Properties predicted by machine learning for known or invented materials.

ML-r2SCAN meta-GGA predicts that orthorhombic PtSnO4 (#65) has an energy of formation of -1.21 eV/atom.
ML-HSE06 + SOC gives the In0.1875Al0.6875Ga0.125As/AlSb0.0625As0.9375 heterojunction on a (001) Si0.6875Ge0.3125 substrate (remark: this method failed a lab check) a hole barrier from the first layer into the second of 0.09 eV.